# Properties predicted by machine learning (not calculations)

- intermetallic Ti3Fe2Co9Ni (Pmm2): ML-DFT-r2SCAN shear modulus 86 GPa
- Ba2CoSO6 (Fm-3m), (311) surface: ML-DFT-r2SCAN valence band maximum below the vacuum level 3.75 eV
- a-Al0.64Ge0.24Y0.07Si0.05O1.645: ML-DFT-r2SCAN (remark: a learned potential made the glass) static dielectric constant 9.1
- Ba2OSe (110) surface (Pmn21): ML-r2SCAN+rVV10 valence band maximum below the vacuum level 3.95 eV